Properties predicted by machine learning for materials that may not exist (not simulated directly).

CuGaRuSi (F-43m); ML-r2SCAN; ε2 at 633 nm 13.1
BiPd2PuSe2 (Fm-3m); ML-r²SCAN+rVV10; ε2 at 633 nm 13.7
C3MoTaTi2 (Cm); ML-r2SCAN; ε2 at 633 nm 20.6
Zr2IrGe2 (C2/m); ML-r2SCAN; ε2 at 633 nm 20.9
Hf3Ni20Sr3Ti10 (P-3); ML-r2SCAN; ε2 at 633 nm 19.6
Ag2LaSr (Fm-3m); ML-r2SCAN; ε2 at 633 nm 8.7
CaSe3Y2 (P-3m1); ML-r2SCAN; ε2 at 633 nm 3.7
Co4PdZn4 (I4/m); ML-r2SCAN; ε2 at 633 nm 18.3
AlNiRhTl (F-43m); ML-r2SCAN; ε2 at 633 nm 13.6
Co3Ge3Ir4 (P21/c); ML-r2SCAN; ε2 at 633 nm 24.6
Ir2LaTi5 (Immm); ML-r2SCAN; ε2 at 633 nm 21.5
CMn2PSc (Cmcm); ML-r2SCAN; ε2 at 633 nm 19.9
Ba2ScTaSe6 (Pm); ML-r²SCAN+rVV10; ε2 at 633 nm 8.1
Au3Ga4PtSr2 (P-4m2); ML-r2SCAN; ε2 at 633 nm 16.4
AgGa8Pd6 (P6/mmm); ML-r2SCAN; ε2 at 633 nm 17.6
CuMoSc (Pnma); ML-r2SCAN; ε2 at 633 nm 28.7